These calculated values have been blurred a little, so none is exact

- orthorhombic hafnium oxide (space group Pca2_1), Sc–La complex (ScHf–LaHf): approximate HSE06 (remark: the host may rearrange around La_Hf–Sc_Hf(0)) pairing energy for La_{Hf}^{0} + Sc_{Hf}^{0} ⇌ (La_{Hf}–Sc_{Hf})^{0} (positive means attraction) 1.13 eV
- aluminum nitride, Si–Hf complex (SiAl–HfAl): approximate HSE06 pairing energy for Hf_{Al}^{-1} + Si_{Al}^{+1} + e⁻ ⇌ (Hf_{Al}–Si_{Al})^{-1} (positive means attraction) 1.46 eV
- monoclinic IGZO (space group P2/m), Zn–Li complex (ZnGa–LiZn), ordered alloy: approximate HSE06 pairing energy for neutral defects (positive means attraction) -0.05 eV
- 4H-silicon carbide (space group P6_3mc), Ga–Ga complex (GaSi–GaSi): approximate HSE06 pairing energy for E_F = E_v + E_g/2 (positive means attraction) -0.37 eV
- sapphire (alumina), Zn–Zn complex (ZnAl–ZnAl): approximate HSE06 pairing energy for neutral defects (positive means attraction) 0.67 eV
- gallium arsenide, Sn–O complex (SnGa–OAs): approximate HSE06 (remark: the host may rearrange around O_As(-1)) pairing energy for n-type limit, E_F = E_c (positive means attraction) 1.14 eV
- β-gallium oxide, O–Sn complex (O_{i}–Sn_{Ga}): approximate HSE06 (remark: Sn_Ga–O_i(+1) is lower with its parts further apart) pairing energy for E_F = E_v + E_g/2 (positive means attraction) -0.2 eV
- silicon, Se–Pt complex (SeSi–PtSi): approximate HSE06 pairing energy for Pt_{Si}^{0} + Se_{Si}^{+2} ⇌ (Pt_{Si}–Se_{Si})^{+2} (positive means attraction) 0.84 eV